Q: What does ML-r2SCAN+rVV10 with HSE06 band edges give for substitutional Te on the P site (Te_P) in AlSr2GeP in P21/m (remark: further charges may be stable)?
A: The (+/0) charge transition level above the VBM is 0.62 eV.

Q: What does an ML model of a dielectric-dependent hybrid + SOC give for the PbHfO3/Na0.5K0.5SbO3 heterojunction, pseudomorphic on Sr0.5Pb0.5SnO3(001) (remark: this method failed a lab check)?
A: The band offset CBM(K0.5Na0.5SbO3) − CBM(PbHfO3) is -2.69 eV.